Output of a DFT surrogate for materials that may not exist (not calculations)

Sr2Pt4RuAs3 (space group #115) by ML-r²SCAN → CIE L* 75.9
Rh6Pt2Sn3Sc2 (space group P-62m) by ML-r²SCAN → CIE L* 78.6
Sc2CoSn6 (space group C2/m) by ML-r²SCAN → CIE L* 80.6
Ta3Ga (space group #123) by ML-r²SCAN → CIE L* 79.5